Neural-network predictions for known or invented materials (not calculations):

Crystal; Space group; Case; Method; Remark; Result
ordered CaTe0.25S0.75; C2/m; -; ML-r2SCAN+rVV10; -; hole mass 0.69 m_e
BGe2RuSc3Se2; P21/m; -; ML-r2SCAN; -; formation energy -1.11 eV/atom
β-(AlxGa1−x)2O3 (x = 0.125)/β-Ga2O3 on β-Al0.75In0.5Ga0.75O3(−201); -; -; an ML model of a dielectric-dependent hybrid + SOC; this method failed a lab check; electron barrier from the first layer into the second -0.16 eV
Al3As5Ba3; R-3c; substitutional Se on the Ba site (Se_Ba); ML-r2SCAN+rVV10 with HSE06 band edges; further charges may be stable; transition level above valence band (0/-1) 0.90 eV